Output of a DFT surrogate.

tetragonal Cu6RhVSe8 in P-42m
functional: ML-DFT-r2SCAN
mass per unit volume: 5.51 g cm⁻³